These calculated values have been blurred a little, so none is exact

[approximate HSE06] cubic BAs in F-43m, interstitial hydrogen beside a missing boron atom (remark: at or just beyond a band edge in HSE06): transition level for +1/0 relative to the VBM = -0.65 eV
[approximate HSE06] 2H-WSe2 in P63/mmc, P substituting for Se paired with a Se vacancy: charge-conserving binding energy for P_Se(0) + v_Se(0) → P_Se–v_Se(0) = -0.27 eV
[approximate HSE06] LaAlO3 in R-3c, interstitially diffusing S in charge state +2, rhombohedral: long-range migration barrier (along [1 2 -1]) = 1.92 eV
[approximate HSE06] cubic diamond (C), Al at a site normally held by C directly beside the S-on-C substitution: charge-conserving binding energy for Al_C(-1) + S_C(+1) → Al_C–S_C(0) = 1.72 eV